Properties predicted by machine learning for materials that may not exist:

crystal & space group & case & method & remark & IP [eV] \\
\hline
Cs2Ge2Te5 (010) surface & C2/c, no. 15 & from the bulk band edges & ML-HSE06 & - & 4.7 \\
Ca7Er7Sc2Cu7SnS26 & P-1 & (13-2) surface, from the bulk band edges & ML-r²SCAN & 4f levels left out & 5.0 \\
ZnIn4P4Te & R3m & (11-20) surface, from the bulk band edges & ML-r2SCAN+rVV10 & - & 5.1 \\
Cd3I2Br4 (100) surface & I-4, no. 82 & from the bulk band edges & ML-HSE06 & - & 7.4 \\
Ba2In5Sb5 (100) surface & Pnma, no. 62 & from the bulk band edges & ML-r2SCAN+rVV10 & - & 3.6 \\
Mg2Si5N8 (021) surface & P2_1, no. 4 & from the bulk band edges & ML-r²SCAN & - & 5.8 \\
Rb3Mg2Cu15Se2O9 & P2 & (100) surface, from the bulk band edges & ML-HSE06 & - & 4.3 \\
Ca3AlAs3 (100) surface & Cmce, no. 64 & from the bulk band edges & ML-HSE06 & - & 4.1 \\
SiTe2 (101) surface & P2_1/c, no. 14 & from the bulk band edges & ML-r2SCAN+rVV10 & - & 5.4 \\
Sr3MnSc2O8 (10-1) surface & P2_1, no. 4 & from the bulk band edges & ML-HSE06 & - & 6.2 \\
ThMg5CdO11 (001) surface & C2, no. 5 & from the bulk band edges & ML-r2SCAN+U & - & 5.6 \\
CdTiO3 (10-11) surface & R-3, no. 148 & from the bulk band edges & ML-r²SCAN & - & 7.2 \\
Ga7InP8 & F-43m & (100) surface, from the bulk band edges & ML-r²SCAN & - & 5.1 \\
GaSi3Sb (101) surface & Cc, no. 9 & from the bulk band edges & ML-r2SCAN+rVV10 & - & 4.8 \\
K2Sn2O3 (100) surface & C2/m, no. 12 & from the bulk band edges & ML-HSE06 & - & 3.6 \\
KZn2Cl5 (001) surface & P2_1/m, no. 11 & from the bulk band edges & ML-r2SCAN+rVV10 & - & 7.3 \\
SmScN2 (0001) surface & R-3m, no. 166 & from the bulk band edges & ML-r²SCAN & 4f levels left out & 2.0 \\
K2O (210) surface & P2_13, no. 198 & from the bulk band edges & ML-HSE06 & - & 2.6 \\
InCu2TaSe4 (001) surface & P-42m, no. 111 & from the bulk band edges & ML-HSE06 & - & 4.9 \\
La2O3 (010) surface & C2/m, no. 12 & from the bulk band edges & ML-HSE06 & - & 4.9 \\
SiO2 (221) surface & Pbcn, no. 60 & from the bulk band edges & ML-HSE06 & - & 9.6 \\
Sn2HfS4 (100) surface & P2_1/c, no. 14 & from the bulk band edges & ML-r2SCAN+rVV10 & - & 5.0 \\
BaSrNp2O7 (110) surface & P-1, no. 2 & from the bulk band edges & ML-r²SCAN & - & 3.8 \\
AuGaSe2 & I-42m & (001) surface, from the bulk band edges & ML-r2SCAN+rVV10 & - & 5.7 \\
CoAlO(PO4) & Pnma & (011) surface, from the bulk band edges & ML-r2SCAN+U & - & 7.3 \\
Ta4V4Ge8MoIr7 (010) surface & Imm2, no. 44 & from the bulk band edges & ML-r2SCAN+rVV10 & - & 4.9 \\
Sr10As2Se7 (010) surface & P2_1/c, no. 14 & from the bulk band edges & ML-HSE06 & - & 3.6 \\
Ba3CdTe4 & P21/c & (011) surface, from the bulk band edges & ML-r2SCAN+rVV10 & - & 4.7 \\
Pb2Pd4S9F2 (010) surface & C2/m, no. 12 & from the bulk band edges & ML-r²SCAN & - & 5.8 \\
TeSeO4 (110) surface & Pbam, no. 55 & from the bulk band edges & ML-r²SCAN & - & 7.0 \\
Fr2AsOF5 (001) surface & I4mm, no. 107 & from the bulk band edges & ML-HSE06 & - & 7.0 \\
CuBe2GaSe4 (100) surface & I-4, no. 82 & from the bulk band edges & ML-r²SCAN & - & 5.5 \\